Machine-learning estimates, not calculations

wurtzite ZnO, In_Zn-Mg_Zn complex by ML-estimated HSE06 → Fermi-level-dependent binding energy at the conduction band's bottom -0.01 eV
α-Al2O3, one Sn atom in place of a host Al atom paired with one W atom in place of a host Al atom at nearest-neighbour distance by ML-HSE06 → fixed-charge binding energy for Sn_Al(+1) + W_Al(+3) → Sn_Al–W_Al(+4) -1.41 eV
wurtzite AlN, nearest-neighbour configuration of the C_i defect and substitutional Y on the Al site by surrogate HSE06 → energy gain upon Y_Al(0) + C_i(+4) → Y_Al–C_i(+4) 0.47 eV
germanium, interstitial N atom as a nearest neighbour of interstitial O by ML-predicted HSE06 → reaction energy gain for N_i(-1) + O_i(0) → N_i–O_i(-1) 0.93 eV